Machine-learning estimates, not calculations

{"compound": "molybdenite (MoS2)", "space_group": "P63/mmc", "system": "F on S's site next to Zr on Mo's site", "method": "ML-predicted HSE06", "binding energy associated with F_S(+1) + Zr_Mo(-2) → F_S–Zr_Mo(-1) [eV]": 1.56}
{"compound": "rock-salt MgO", "system": "Na-on-Mg substitution immediately neighbouring Ge at a site normally held by Mg", "method": "ML-estimated HSE06", "energy gain upon Ge_Mg(0) + Na_Mg(-1) → Ge_Mg–Na_Mg(-1) [eV]": 0.13}
{"compound": "monoclinic ZrO2", "system": "1NN complex of the F-on-O substitution with an interstitial K atom", "method": "ML-predicted HSE06", "binding energy (positive if they attract) (F_O(+1) + K_i(+1) → F_O–K_i(+2)) [eV]": -0.11}
{"compound": "o-HfO2", "space_group": "Pca21", "system": "extra Li atom between lattice sites paired with an extra O atom between lattice sites at nearest-neighbour distance", "method": "surrogate HSE06", "binding energy (positive if they attract) (between neutral defects) [eV]": 3.17}
{"compound": "alpha-quartz SiO2", "space_group": "P3221", "system": "1NN complex of substitutional Fe on the Si site with one Te atom in place of a host O atom", "method": "ML-predicted HSE06", "energy gain upon Fe_Si(+1) + Te_O(+2) → Fe_Si–Te_O(+3) [eV]": 2.38}
{"compound": "β-Si3N4", "system": "Mg_Si substitutional defect paired with In occupying one Si site at nearest-neighbour distance", "method": "estimated HSE06", "stabilization energy of the pair in In_Si(-1) + Mg_Si(-1) → In_Si–Mg_Si(-2) [eV]": -0.35}
{"compound": "beta-Ga2O3", "system": "nearest-neighbour configuration of the Cu_i defect and N substituting for O", "method": "ML-HSE06", "charge-conserving binding energy for N_O(0) + Cu_i(+2) → N_O–Cu_i(+2) [eV]": 0.29}
{"compound": "4H-SiC", "space_group": "P63mc", "system": "Sc substituting for Si adjacent to O at an interstitial site", "method": "surrogate HSE06", "neutral complex dissociation energy [eV]": 1.33}
{"compound": "InGaZnO4", "space_group": "P2/m", "system": "one Al atom in place of a host In atom and Mg substituting for In on neighbouring sites, an ordered alloy", "method": "estimated HSE06", "binding energy associated with Al_In(0) + Mg_In(+1) → Al_In–Mg_In(+1) [eV]": 0.24}
{"compound": "Si-I", "system": "interstitial N next to interstitial Si", "method": "ML-predicted HSE06", "binding energy evaluated at the conduction band's bottom [eV]": 2.75}
{"compound": "alpha-Al2O3", "space_group": "R-3c", "system": "single O vacancy immediately neighbouring O at a site normally held by Al", "method": "surrogate HSE06", "binding energy with pair and constituents neutral [eV]": 3.14}
{"compound": "cubic diamond (C)", "system": "substitutional Cu on the C sublattice paired with an extra, interstitial Fe atom", "method": "ML-HSE06", "binding energy (positive if they attract) (Cu_C(-2) + Fe_i(+1) → Cu_C–Fe_i(-1)) [eV]": 4.92}
{"compound": "wurtzite AlN", "system": "nearest-neighbor pair of a vacant N site and a Fe_Al substitution", "method": "ML-HSE06", "reaction energy gain for Fe_Al(0) + v_N(+3) → Fe_Al–v_N(+3) [eV]": 0.33}
{"compound": "SiGe, ordered as zinc blende (the real alloy is random)", "system": "Ga_Si-Cu_i pair", "method": "surrogate HSE06", "pair binding energy (Ga_Si(-1) + Cu_i(+1) → Ga_Si–Cu_i(0)) [eV]": 0.48}
{"compound": "zinc-blende CdTe", "system": "first-neighbour pair formed by one B atom in place of a host Cd atom and a vacancy on the Cd sublattice", "method": "ML-estimated HSE06", "binding energy in the neutral charge state [eV]": 1.32}
{"compound": "wurtzite GaN", "system": "Mo in place of one Ga atom next to a Ga interstitial", "method": "estimated HSE06", "binding energy (positive if they attract) (Mo_Ga(0) + Ga_i(+1) + e⁻ → Mo_Ga–Ga_i(0)) [eV]": 1.96}
{"compound": "HfZrO4", "space_group": "Pc", "system": "nearest-neighbor pair of a Zn atom occupying a Zr site and Ta on the Hf site, an ordered alloy", "method": "estimated HSE06", "binding energy of the -2 complex [eV]": 0.21}
{"compound": "c-BN", "system": "Ag_B-P_B complex", "method": "ML-predicted HSE06", "energy released by the reaction Ag_B(-2) + P_B(0) → Ag_B–P_B(-2) [eV]": 0.83}
{"compound": "tetragonal SrTiO3", "system": "interstitial Li next to the Li interstitial", "method": "surrogate HSE06", "pair binding energy for a Fermi level at the host's own trapped hole's level [eV]": -0.03}
{"compound": "zinc-blende GaP", "system": "Be substituting for Ga paired with Hf substituting for Ga", "method": "estimated HSE06", "binding energy (positive if they attract) (Fermi level at the conduction band's bottom) [eV]": 0.4}
{"compound": "zinc-blende InP", "system": "nearest-neighbour configuration of substitutional Mg on the In site and an extra Na atom between lattice sites", "method": "surrogate HSE06", "Fermi-level-dependent binding energy at the valence band's top [eV]": 0.39}
{"compound": "rutile GeO2", "system": "Al on the Ge site paired with Te replacing an O atom", "method": "ML-estimated HSE06", "charge-conserving binding energy for Al_Ge(-1) + Te_O(+1) → Al_Ge–Te_O(0) [eV]": 0.74}
{"compound": "CuAu-I ordered InGaAs2", "system": "single La atom replacing Ga adjacent to a single Be atom replacing Ga, an ordered alloy", "method": "estimated HSE06", "binding energy (positive if they attract) (between neutral defects) [eV]": 0.2}
{"compound": "2H-WSe2", "system": "Mo on the W site next to a Li interstitial", "method": "ML-HSE06", "binding energy (positive if they attract) (Fermi level at mid-gap) [eV]": -0.12}